Surrogate-model predictions

## TiIr3 (110) [Pm-3m] covered by FeSn (20-21) [P6/mmm]
ML-predicted r²SCAN+rVV10 results
work of separation: 3.56 J/m²

## Ba2BiSbO6 (01-12) [R-3] covered by TiSe2 (0001) [P-3m1]
ML-predicted r²SCAN+rVV10 results
remark: this method failed a lab check: work of separation
work of separation: 0.38 J/m²

## P63/mcm Sc5Ge3(10-11) on P-3m1 TiTe2(0001)
ML-predicted r²SCAN+rVV10 results
work of separation: 1.29 J/m²

## CuAu (110) [P4/mmm] covered by LaCuO3 (11-20) [R-3c]
ML-predicted r²SCAN+rVV10 results
work of separation: 1.74 J/m²

## SrTe (100) [Fm-3m] covered by NbGe2 (10-10) [P6_222]
ML-predicted r²SCAN+rVV10 results
remark: this method failed a lab check: work of separation
work of separation: 0.86 J/m²

## LaSn3 (110) [Pm-3m] covered by TaIr3 (111) [Pm-3m]
ML-predicted r²SCAN+rVV10 results
work of separation: 2.85 J/m²

## YGe3 (010) [Cmcm] covered by Pt2Te3 (0001) [R-3m]
ML-predicted r²SCAN+rVV10 results
work of separation: 1.49 J/m²

## FeCo (110) [Pm-3m] covered by Ac (100) [Fm-3m]
ML-predicted r²SCAN+rVV10 results
work of separation: 2.77 J/m²

## IrO2 (101)/CuAu (101) interface
ML-predicted r²SCAN+rVV10 results
remark: this method has passed no lab check, and failed one on pairs that react
work of separation: 1.8 J/m²

## NaScO2 (10-14) [R-3m] covered by Cr3Si (100) [Pm-3n]
ML-predicted r²SCAN+rVV10 results
remark: this method failed a lab check: work of separation
work of separation: 1.49 J/m²

## Pm-3m ScRh3(110) on Immm Ti3B4(001)
ML-predicted r²SCAN+rVV10 results
work of separation: 5.12 J/m²

## NiAs (10-10) [P6_3/mmc] covered by Na (100) [Im-3m]
ML-predicted r²SCAN+rVV10 results
work of separation: 1.46 J/m²

## Bi2O2Te (101) [I4/mmm] covered by ZrTe5 (010) [Cmcm]
ML-predicted r²SCAN+rVV10 results
remark: this method failed a lab check: work of separation
work of separation: 0.28 J/m²

## YMg (100) [Pm-3m] covered by TaAs (001) [I4_1md]
ML-predicted r²SCAN+rVV10 results
work of separation: 3.32 J/m²

## NiAl (110) [Pm-3m] covered by Nb3Ge (110) [Pm-3n]
ML-predicted r²SCAN+rVV10 results
work of separation: 3.8 J/m²

## Y2SiO5 (001)/Ca (111) interface
ML-predicted r²SCAN+rVV10 results
remark: this method failed a lab check: a work of adhesion's change between two substrates
work of separation: 1.12 J/m²